A fitted model's guesses for possibly hypothetical materials (not first-principles results).

[ML-DFT-r2SCAN] Ca2 Si2 Zn15 (space group R-3m): energy of the lowest plasmon mode = 12.8 eV
[ML-DFT-r2SCAN] N1 Zn1 (space group R3m): energy of formation including the spin-orbit interaction = 0.00 eV per atom
[ML-DFT-r2SCAN] Al4 Ba2 Ga3 Si1 (space group P-4m2): largest intraband plasma frequency = 5.30 eV
[ML-r2SCAN+U] Ce1 O4 P1 (space group I4_1/amd): predicted minimum vertical gap between the valence and conduction bands = 1.99 eV